Surrogate-model predictions for possibly hypothetical materials

ML-r²SCAN+rVV10 run on NiAl(110) contact to ML ZrS2 finished: ideal work of separation (unrelaxed) = 0.9 J/m^2